Approximate values from a learned model for real and hypothetical materials (not calculations)

crystal & symmetry & theory & remark & result \\
\hline
WAl/a-SiO$_2$ interface & - & ML-DFT (r2SCAN) & a learned potential made the glass & ideal work of separation with unrelaxed surfaces 0.8 J/m^2 \\
STeY$_2$ (10$\bar{1}$7) surface & R$\bar{3}$m & ML-DFT (r2SCAN) & - & workfunction 3.2 eV \\
NiRhTe$_4$Zr & P6/mmm & ML-r²SCAN+rVV10 & - & formation enthalpy -0.5 eV atom⁻¹ \\
P6$_3$/mmc SrCuAs (11$\bar{2}$0) with an I4/mmm Ca$_4$Bi$_2$O (001) overlayer & - & ML-r²SCAN+rVV10 with HSE06 band edges & - & hole barrier from Ca$_4$Bi$_2$O into SrCuAs -0.3 eV \\
MgNaPS$_4$ & I$\bar{4}$ & ML-r²SCAN+rVV10 & - & estimated band-gap energy 3.3 eV \\
LaY2MgAu4 & Immm & ML-DFT (r2SCAN) & - & bulk modulus K 81 GPa \\
N$_4$PaSr$_2$Y & P2/m & ML-DFT (r2SCAN) & - & hole effective mass m$_h$* 0.8 m₀ \\
Fd$\bar{3}$m ZnGa$_2$O$_4$ (110) with a Fd$\bar{3}$m Ge (110) overlayer & - & ML-r²SCAN+rVV10 with HSE06 band edges & - & hole barrier from Ge into ZnGa$_2$O$_4$ 3.7 eV \\